Zr$_3$CaSi [#55] by ML-r2SCAN meta-GGA (remark: probably metallic, and in good metals electrons carry most of the heat) -> minimum lattice thermal conductivity 0.735 W/(m K)
LaNbNi$_{14}$B$_2$Au$_2$ [#1] by ML-r2SCAN meta-GGA (remark: probably metallic, and in good metals electrons carry most of the heat) -> minimum lattice thermal conductivity 1.10 W/(m K)
Ga$_4$CuSc$_5$ [#123] by ML-r2SCAN meta-GGA (remark: probably metallic, and in good metals electrons carry most of the heat) -> minimum lattice thermal conductivity 0.87 W/(m K)
CoMnTi [#74] by ML-r2SCAN meta-GGA (remark: probably metallic, and in good metals electrons carry most of the heat) -> minimum lattice thermal conductivity 1.33 W/(m K)
Al$_3$Cu$_2$Rh [#123] by ML-r2SCAN meta-GGA (remark: probably metallic, and in good metals electrons carry most of the heat) -> minimum lattice thermal conductivity 1.33 W/(m K)
Np$_2$UNa$_3$S$_6$ [#12] by ML-r2SCAN meta-GGA -> minimum lattice thermal conductivity 0.580 W/(m K)
VMnIr2 [Ama2] by ML-r2SCAN meta-GGA (remark: probably metallic, and in good metals electrons carry most of the heat) -> minimum lattice thermal conductivity 1.05 W/(m K)
NbAl$_2$Ba$_3$O$_9$ [#164] by ML-r2SCAN+U (remark: probably metallic, and in good metals electrons carry most of the heat) -> minimum lattice thermal conductivity 1.50 W/(m K)